an ML model of a dielectric-dependent hybrid+SOC gives Sr0.5Pb0.5HfO3/La0.5Bi0.5YO3 on BaHf0.25Sn0.75O3(001) (remark: this method failed a lab check) a VBO (Sr0.5Pb0.5HfO3 relative to La0.5Bi0.5YO3) of -0.22 eV.
an ML model of a dielectric-dependent hybrid+SOC gives the interface of β-Al0.25In0.5Ga1.25O3 with β-AlGaO3 grown on β-Ga2O3(−201) (remark: this method failed a lab check) a VBO (β-Al0.25In0.5Ga1.25O3 relative to β-AlGaO3) of 0.55 eV.
an ML model of a dielectric-dependent hybrid+SOC predicts that the interface of KTaO3 with AgNbO3 grown on LaGa0.25Sc0.75O3(001) (remark: this method failed a lab check) has a VBO (KTaO3 relative to AgNbO3) of -0.84 eV.
an ML model of a dielectric-dependent hybrid+SOC predicts that β-In0.25Ga1.75O3/β-Al0.25In0.25Ga1.5O3 on β-Al1.25Ga0.75O3(010) (remark: this method failed a lab check) has a VBO (β-In0.25Ga1.75O3 relative to β-Al0.25In0.25Ga1.5O3) of -0.03 eV.
an ML model of a dielectric-dependent hybrid+SOC gives the interface of Y0.5La0.5ScO3 with Bi0.5La0.5GaO3 grown on NdScO3(001) (remark: this method failed a lab check) a VBO (La0.5Y0.5ScO3 relative to La0.5Bi0.5GaO3) of -0.67 eV.
an ML model of a dielectric-dependent hybrid+SOC predicts that the interface of β-Ga1.5In0.5O3 with β-Al1.25In0.5Ga0.25O3 grown on β-In0.5Ga1.5O3(−201) (remark: this method failed a lab check) has a VBO (β-In0.5Ga1.5O3 relative to β-Al1.25In0.5Ga0.25O3) of 0.25 eV.
an ML model of a dielectric-dependent hybrid+SOC gives the interface of La0.5Bi0.5Sc0.5In0.5O3 with NaSbO3 grown on La0.5Bi0.5ScO3(001) (remark: this method failed a lab check) a VBO (La0.5Bi0.5Sc0.5In0.5O3 relative to NaSbO3) of 1.26 eV.
an ML model of a dielectric-dependent hybrid+SOC gives the interface of NaSbO3 with PbTi0.5Hf0.5O3 grown on BiSc0.75Lu0.25O3(001) (remark: this method failed a lab check) a VBO (NaSbO3 relative to PbHf0.5Ti0.5O3) of -1.46 eV.
an ML model of a dielectric-dependent hybrid+SOC predicts that β-Al1.25In0.25Ga0.5O3/β-AlIn0.5Ga0.5O3 on β-Ga2O3(−201) (remark: this method failed a lab check) has a VBO (β-Al1.25In0.25Ga0.5O3 relative to β-AlIn0.5Ga0.5O3) of -0.37 eV.
an ML model of a dielectric-dependent hybrid+SOC predicts that β-In0.5Ga1.5O3/β-Al0.25In0.25Ga1.5O3 on β-In0.25Ga1.75O3(010) (remark: this method failed a lab check) has a VBO (β-In0.5Ga1.5O3 relative to β-Al0.25In0.25Ga1.5O3) of 0.00 eV.
an ML model of a dielectric-dependent hybrid+SOC gives the interface of β-Ga1.25Al0.75O3 with β-Ga0.5Al1.5O3 grown on β-Ga2O3(010) (remark: this method failed a lab check) a VBO (β-Al0.75Ga1.25O3 relative to β-Al1.5Ga0.5O3) of 0.15 eV.
an ML model of a dielectric-dependent hybrid+SOC gives the interface of PbSn0.25Zr0.75O3 with KNb0.25Ta0.75O3 grown on LaAl0.75Sc0.25O3(001) (remark: this method failed a lab check) a VBO (PbZr0.75Sn0.25O3 relative to KTa0.75Nb0.25O3) of 1.12 eV.